Approximate values: calculated results with some random noise added.

This section concerns C on O's site next to Mg on Hf's site in HfZrO4 (Pc, an ordered alloy) (remark: the host may rearrange around Mg_Hf(0)), whose pair binding energy (> 0 is attractive) for neutral pair from neutral constituents in approximate HSE06 is 5.65 eV.
For the (N_i–N_i) defect complex in wurtzite AlN, the pair binding energy (> 0 is attractive) for neutral pair from neutral constituents at the approximate HSE06 level of theory is 2.03 eV.
Estimated pair binding energy (> 0 is attractive) for neutral pair from neutral constituents for the (Al_Zr–La_Hf) defect complex in hafnium zirconium oxide (HfZrO4) (Pc, ordered alloy) (remark: the host may rearrange around Al_Zr–La_Hf(0)) (approximate HSE06): 1.73 eV.
The approximate HSE06 functional places the pair binding energy (> 0 is attractive) for neutral pair from neutral constituents for the (N_P–Sn_In) defect complex in zinc-blende InP at about 0.19 eV.
As for As on Si's site next to C on O's site in α-quartz SiO2 (P3221) (remark: As_Si–C_O can rearrange into a lower defect), the pair binding energy (> 0 is attractive) for neutral pair from neutral constituents with approximate HSE06 comes out at about 2.8 eV.
The approximate HSE06 pair binding energy (> 0 is attractive) for neutral pair from neutral constituents for the (Ca_Hf–Ti_Hf) defect complex in monoclinic HfO2 (remark: the host may rearrange around Ca_Hf–Ti_Hf(0); the host may rearrange around Ca_Hf(0)) is about 0.4 eV.
Within approximate HSE06, the pair binding energy (> 0 is attractive) for neutral pair from neutral constituents for the (Al_Sn–Nb_Sn) defect complex in tetragonal rutile SnO2 comes to 2.70 eV.
Approximate HSE06 pair binding energy (> 0 is attractive) for neutral pair from neutral constituents for the (F_O–H_i) defect complex in cassiterite (SnO2): -0.29 eV.
For reference, the approximate HSE06 pair binding energy (> 0 is attractive) for neutral pair from neutral constituents for a vacancy of Al next to interstitial H in α-Al2O3 (R-3c) (remark: v_Al can rearrange into a lower defect) is about 7.2 eV.
The approximate HSE06 result for the pair binding energy (> 0 is attractive) for neutral pair from neutral constituents of the (In_Ga–Si_As) defect complex in zinc-blende GaAs (remark: In_Ga–Si_As(0) may not be converged) is 0.51 eV.
The approximate HSE06 result for the pair binding energy (> 0 is attractive) for neutral pair from neutral constituents of the (Mg_C–N_C) defect complex in diamond (C) is 5.2 eV.
